Estimates for ideal, clean interfaces

Calculations on a film of hexagonal Zr(101̄1) on hexagonal Nb₃S₄(101̄0) with ML-estimated r²SCAN+rVV10 yield an interfacial work of separation of 2.79 J m⁻². With ML-estimated r²SCAN+rVV10, we obtain for a film of orthorhombic GdAlO₃(001) on M'-GdTaO₄(001) an interfacial work of separation of 1.83 J m⁻². Calculations on I4/mcm TiSb2(110) on F-43m GaP(110) with ML-estimated r²SCAN+rVV10 (remark: this method failed a lab check: work of separation) yield an interfacial work of separation of 1.05 J m⁻². Calculations on P4/mmm TiAl(110) on Pm-3m ZrRh3(111) with ML-estimated r²SCAN+rVV10 yield an interfacial work of separation of 4.37 J m⁻². With ML-estimated r²SCAN+rVV10, we obtain for a film of orthorhombic CuSbS₂(100) on cubic LiCl(100) an interfacial work of separation of 0.27 J m⁻². Calculations on a film of cubic ZnSe₂(100) on cubic KZnF₃(100) with ML-estimated r²SCAN+rVV10 yield an interfacial work of separation of 0.4 J m⁻². Calculations on a film of orthorhombic CaAg(111) on delafossite PtCoO₂(0001) with ML-estimated r²SCAN+rVV10 yield an interfacial work of separation of 4.13 J m⁻². Calculations on the RuAl(110)–B-terminated aluminium diboride-structured NbB₂(0001) interface with ML-estimated r²SCAN+rVV10 (remark: this method has passed no lab check, and failed one on pairs that react) yield an interfacial work of separation of 4.31 J m⁻². Calculations on P4/mmm FePt(100) on Pbca PdS2(001) with ML-estimated r²SCAN+rVV10 (remark: this method failed a lab check: work of separation) yield an interfacial work of separation of 1.79 J m⁻². With ML-estimated r²SCAN+rVV10, we obtain for a film of orthorhombic Ag₃PS₄(010) on cubic K₂O(111) an interfacial work of separation of 0.38 J m⁻². Calculations on a film of bcc Na(110) on tetragonal Mo₅Si₃(110) with ML-estimated r²SCAN+rVV10 yield an interfacial work of separation of 1.55 J m⁻². With ML-estimated r²SCAN+rVV10, we obtain for a film of orthorhombic Fe₃Al₂Si₄(021) on tetragonal Mn₂Au(001) an interfacial work of separation of 3.45 J m⁻². Calculations on Im-3m K(110) on Fm-3m ZrB12(100) with ML-estimated r²SCAN+rVV10 yield an interfacial work of separation of 1.28 J m⁻². With ML-estimated r²SCAN+rVV10, we obtain for a film of L12 HfIr₃(111) on C40 TaGe₂(0001) an interfacial work of separation of 4.83 J m⁻². Calculations on the Fe(110)–FeB-structured ZrSi(111) interface with ML-estimated r²SCAN+rVV10 (remark: this method has passed no lab check, and failed one on pairs that react) yield an interfacial work of separation of 3.67 J m⁻². With ML-estimated r²SCAN+rVV10, we obtain for a film of orthorhombic antiperovskite Sr₃SiO(100) on orthorhombic Sr₃GeO(100) an interfacial work of separation of 1.61 J m⁻². With ML-estimated r²SCAN+rVV10, we obtain for a film of bcc Li(110) on antifluorite Rh₂P(110) an interfacial work of separation of 2.61 J m⁻². With ML-estimated r²SCAN+rVV10, we obtain for Pm-3m HoTl(100) on Fm-3m ZrC(100) an interfacial work of separation of 2.55 J m⁻². Calculations on a film of CsCl-type NdZn(100) on rhombohedral PtTe(0001) with ML-estimated r²SCAN+rVV10 yield an interfacial work of separation of 1.96 J m⁻². With ML-estimated r²SCAN+rVV10, we obtain for Pnma Nb2C(201) on Pnma TcP3(100) (remark: this method failed a lab check: work of separation) an interfacial work of separation of 3.25 J m⁻². With ML-estimated r²SCAN+rVV10, we obtain for a film of cubic ErSb(100) on tetragonal Nb₅Si₃(100) an interfacial work of separation of 2.2 J m⁻². Calculations on a film of cubic ZrN(100) on hexagonal PbI₂(0001) with ML-estimated r²SCAN+rVV10 (remark: this method failed a lab check: work of separation) yield an interfacial work of separation of 0.52 J m⁻². Calculations on a film of hexagonal NbN(101̄0) on cubic C(111) with ML-estimated r²SCAN+rVV10 (remark: this method failed a lab check: work of separation) yield an interfacial work of separation of 3.63 J m⁻². Calculations on a film of cubic Ni₃Ge(111) on hexagonal CdSe(0001)A with ML-estimated r²SCAN+rVV10 (remark: this method failed a lab check: work of separation) yield an interfacial work of separation of 1.3 J m⁻².